* R-3m Ge4As2Te7(0001) on Cmc21 Ca3Ti2O7(100): ML-r2SCAN+rVV10 with HSE06 band edges valence-band offset (Ge4As2Te7 minus Ca3Ti2O7) 1.30 eV
* I-42d CuAlSe2(110) on P63/mmc MoTe2(0001), fit 2: ML-r2SCAN+rVV10 with HSE06 band edges valence-band offset (CuAlSe2 minus MoTe2) -0.71 eV
* Ho2O3(100)/SrO2(001): ML-r2SCAN+rVV10 with HSE06 band edges (remark: 4f levels left out) valence-band offset (Ho2O3 minus SrO2) -0.39 eV
* Xe(111)/ScAl3N4(010) [wurtzite (11-20)]: ML-r2SCAN+rVV10 with HSE06 band edges valence-band offset (Xe minus ScAl3N4) -2.26 eV
* SrCO3(001)/CaSe2(110) [Pa-3]: ML-r2SCAN+rVV10 with HSE06 band edges valence-band offset (SrCO3 minus CaSe2) -2.37 eV
* Cmc21 Ca3Ti2O7(100) on Fm-3m SrS(100), fit 2: ML-r2SCAN+rVV10 with HSE06 band edges valence-band offset (Ca3Ti2O7 minus SrS) -1.01 eV
* Al4CO4(010)/Ca4As2O(001): ML-r2SCAN+rVV10 with HSE06 band edges valence-band offset (Al4CO4 minus Ca4As2O) -3.38 eV
* RbTbS2(10-14)/PbSe(110), fit 3: ML-r2SCAN+rVV10 with HSE06 band edges (remark: 4f levels left out) valence-band offset (RbTbS2 minus PbSe) -1.19 eV
* HgCdTe2(001) [zincblende (100)]/Ca2GeO4(100): ML-r2SCAN+rVV10 with HSE06 band edges valence-band offset (HgCdTe2 minus Ca2GeO4) 2.09 eV
* CaMg2N2(0001)/Zn2SnO4(101) [spinel (111)]: ML-r2SCAN+rVV10 with HSE06 band edges valence-band offset (CaMg2N2 minus Zn2SnO4) 2.44 eV
* KBr(110)/AlAsO4(01-12): ML-r2SCAN+rVV10 with HSE06 band edges valence-band offset (KBr minus AlAsO4) 1.74 eV
* Ca3BiN(110)/AlGaAs2(112) [zincblende (110)]: ML-r2SCAN+rVV10 with HSE06 band edges valence-band offset (Ca3BiN minus AlGaAs2) 1.51 eV
* MgTe2(110)/LaOS(111): ML-r2SCAN+rVV10 with HSE06 band edges valence-band offset (MgTe2 minus LaOS) -0.10 eV
* InSe(0001) [P63/mmc]/LiF(100): ML-r2SCAN+rVV10 with HSE06 band edges valence-band offset (InSe minus LiF) 3.89 eV
* Sr2Ge(001)/Si(110), fit 2: ML-r2SCAN+rVV10 with HSE06 band edges valence-band offset (Sr2Ge minus Si) 0.25 eV
* Fm-3m LiBr(100) on P63/mmc AgAlO2(10-10): ML-r2SCAN+rVV10 with HSE06 band edges valence-band offset (LiBr minus AgAlO2) -0.22 eV